1. ordered CsSe0.5S0.5 (P21/c), hydrogen interstitial: an ML model of the study of a defect (r2SCAN+rVV10, against HSE06's band edges) (remark: further charges may be stable) E_form (mid-gap Fermi level, growth conditions favoring the defect) 0.83 eV